Learned estimates of DFT results for real and hypothetical materials (not first-principles results)

## Ga (010)/rock salt-structured LiCl (110) interface
ML-r2SCAN+rVV10 results
remark: this method failed a lab check
ideal work of separation (W_sep): 0.34 J/m2

## Fe (110)/X1 oxyorthosilicate-structured La2SiO5 (100) interface
ML-r2SCAN+rVV10 results
remark: this method failed a lab check
ideal work of separation (W_sep): 1.30 J/m2

## Ir (001)/TiSi-terminated Mn5Si3-structured Ti5Si3 (0001) interface
ML-r2SCAN+rVV10 results
remark: this method failed a lab check
ideal work of separation (W_sep): 5.55 J/m2

## Fe (110)/anti-CdI2-structured Ta2C (01−12) interface
ML-r2SCAN+rVV10 results
remark: this method failed a lab check
ideal work of separation (W_sep): 3.95 J/m2